Task: estimate the ML-HSE06 result for Nb on In's site in Ba2InNbO6 (Fm-3m) (remark: further charges may be stable).
Answer: (0/+) level's depth below the conduction band minimum 1.08 eV

Q: What does ML-HSE06 give for Se on P's site in GaSiPS (P3m1) (remark: further charges may be stable)?
A: The (0/+) level's depth below the conduction band minimum is 0.20 eV.

Task: estimate the ML-r2SCAN with HSE06 band edges result for a S substitutional on P in copper diphosphide (P21/c) (remark: further charges may be stable).
Answer: (0/+) level's depth below the conduction band minimum 0.52 eV

Q: What does ML-HSE06 give for a Br substitutional on Te in mercury cadmium telluride HgCd3Te4 (P-43m) (remark: further charges may be stable)?
A: The (0/+) level's depth below the conduction band minimum is 0.01 eV.

Task: estimate the ML-DD-RSH-CAM result for a vacant S site in tantalum trisulfide (P-1) (remark: further charges may be stable).
Answer: (0/+) level's depth below the conduction band minimum 0.60 eV

Task: estimate the ML-HSE06 result for P on the Ga site in Ga5P3Se3 (Pmm2) (remark: further charges may be stable).
Answer: (0/+) level's depth below the conduction band minimum 0.91 eV

Q: What does ML-HSE06 give for a vacant Si site in ZrSiS4 (I41/amd) (remark: further charges may be stable)?
A: The (0/+) level's depth below the conduction band minimum is 1.33 eV.

Q: What does ML-HSE06 give for a W substitutional on Nb in niobium barium telluride Nb2Ba3Te8 (Pbam) (remark: further charges may be stable)?
A: The (0/+) level's depth below the conduction band minimum is 0.27 eV.

Task: estimate the ML-DD-RSH-CAM result for Se on the Cd site in cadmium selenide (P63mc) (remark: further charges may be stable).
Answer: (0/+) level's depth below the conduction band minimum 1.22 eV

Task: estimate the ML-DD-RSH-CAM result for a native Se interstitial in gold chromium selenide AuCrSe4 (P2/m) (remark: further charges may be stable).
Answer: (0/+) level's depth below the conduction band minimum 0.50 eV

Q: What does ML-HSE06 give for a Gd substitutional on Ca in calcium zinc oxide CaZn3O4 (Cm) (remark: further charges may be stable; 4f levels left out)?
A: The (0/+) level's depth below the conduction band minimum is 0.01 eV.

Q: What does ML-HSE06 give for a native Ir interstitial in TaMnIrAl intermetallic (F-43m) (remark: further charges may be stable)?
A: The (0/+) level's depth below the conduction band minimum is 0.50 eV.